Surrogate-model predictions for possibly hypothetical materials (not first-principles results).

With ML-r2SCAN+rVV10, we obtain for triclinic ZnAl<sub>16</sub>Sr<sub>7</sub>Se<sub>32</sub> in P1 a mean phonon frequency of 182 cm^-1.

With ML-DFT (r2SCAN), we obtain for Ca3Ho2Ge3O12 in Ia-3d a mean phonon frequency of 359 cm^-1.

Calculations on orthorhombic Nb<sub>3</sub>BaO<sub>6</sub> in Immm with ML-DFT (r2SCAN) yield a mean phonon frequency of 334 cm^-1.

Calculations on triclinic WCoNd<sub>2</sub>O<sub>6</sub> in P1 with ML-r2SCAN+U yield a mean phonon frequency of 309 cm^-1.

With ML-DFT (r2SCAN), we obtain for trigonal BaPtAs<sub>2</sub>O<sub>8</sub> in P-3 a mean phonon frequency of 395 cm^-1.

Calculations on monoclinic Rh<sub>2</sub>In<sub>6</sub>SrO<sub>5</sub> in P2<sub>1</sub>/c with ML-DFT (r2SCAN) yield a mean phonon frequency of 219 cm^-1.

With ML-DFT (r2SCAN), we obtain for RuIn in Pnma a mean phonon frequency of 140 cm^-1.

With ML-DFT (r2SCAN), we obtain for KNaGe2O5 in P21/c a mean phonon frequency of 356 cm^-1.

With ML-DFT (r2SCAN), we obtain for orthorhombic La<sub>2</sub>Te<sub>2</sub>O<sub>7</sub> in Imma a mean phonon frequency of 290 cm^-1.

With ML-r2SCAN+rVV10, we obtain for monoclinic Ba<sub>6</sub>Ge<sub>8</sub>TePt in Cm a mean phonon frequency of 109 cm^-1.

With ML-DFT (r2SCAN), we obtain for Cu4Si2Sn5Ge11 in P2 a mean phonon frequency of 168 cm^-1.

Calculations on rhombohedral BiRbS<sub>2</sub> in R-3m with ML-r2SCAN+rVV10 yield a mean phonon frequency of 131 cm^-1.

With ML-DFT (r2SCAN), we obtain for orthorhombic FeInBa<sub>4</sub>O<sub>8</sub> in Cmmm a mean phonon frequency of 252 cm^-1.

Calculations on AuInHfF6 in P21/c with ML-DFT (r2SCAN) yield a mean phonon frequency of 222 cm^-1.

With ML-DFT (r2SCAN), we obtain for monoclinic gadolinium orthosilicate in C2/c a mean phonon frequency of 391 cm^-1.

Calculations on monoclinic scandium monosilicate in P2<sub>1</sub>/c with ML-DFT (r2SCAN) yield a mean phonon frequency of 443 cm^-1.

Calculations on orthorhombic Cu<sub>3</sub>Hg<sub>2</sub>O<sub>5</sub> in Immm with ML-DFT (r2SCAN) yield a mean phonon frequency of 281 cm^-1.

Calculations on orthorhombic AlAg<sub>2</sub>SbSe<sub>4</sub> in Pmn2<sub>1</sub> with ML-DFT (r2SCAN) yield a mean phonon frequency of 137 cm^-1.

Calculations on triclinic Ti<sub>3</sub>PoSe<sub>6</sub>O<sub>26</sub> in P1 with ML-DFT (r2SCAN) yield a mean phonon frequency of 404 cm^-1.

With ML-DFT (r2SCAN), we obtain for Y2TaSbO8 in Cmmm a mean phonon frequency of 359 cm^-1.

Calculations on trigonal Cd<sub>5</sub>TeN<sub>4</sub> in P3m1 with ML-r2SCAN+rVV10 yield a mean phonon frequency of 252 cm^-1.

With ML-DFT (r2SCAN), we obtain for Cd6Sn2NF in Fm-3m a mean phonon frequency of 130 cm^-1.

With ML-DFT (r2SCAN), we obtain for orthorhombic Ca<sub>3</sub>BCAsCl<sub>2</sub> in Pnma a mean phonon frequency of 272 cm^-1.

Calculations on triclinic Al<sub>3</sub>Sc<sub>3</sub>MgTmO<sub>2</sub> in P-1 with ML-DFT (r2SCAN) yield a mean phonon frequency of 249 cm^-1.

Calculations on trigonal Ta<sub>8</sub>Hf<sub>3</sub>Ba<sub>4</sub>O<sub>23</sub> in P-3m1 with ML-DFT (r2SCAN) yield a mean phonon frequency of 324 cm^-1.

With ML-r2SCAN+U+rVV10, we obtain for orthorhombic vanadium oxymonochloride in Pmmn a mean phonon frequency of 310 cm^-1.

Calculations on monoclinic C<sub>10</sub>H<sub>10</sub>Br<sub>4</sub>HfMg<sub>2</sub> in Cm with ML-r2SCAN+rVV10 yield a mean phonon frequency of 932 cm^-1.

Calculations on RbCdGeAs2 in P-1 with ML-DFT (r2SCAN) yield a mean phonon frequency of 127 cm^-1.

With ML-r2SCAN+U, we obtain for rhombohedral Ga<sub>7</sub>TiLiF<sub>18</sub> in R-3 a mean phonon frequency of 262 cm^-1.

With ML-DFT (r2SCAN), we obtain for monoclinic MnTb<sub>4</sub>OTe<sub>6</sub> in Cm a mean phonon frequency of 126 cm^-1.

With ML-r2SCAN+U, we obtain for La2FeAlO6 in R-3 a mean phonon frequency of 337 cm^-1.

With ML-r2SCAN+rVV10, we obtain for triclinic C<sub>6</sub>H<sub>8</sub>O<sub>4</sub>Zn in P-1 a mean phonon frequency of 1096 cm^-1.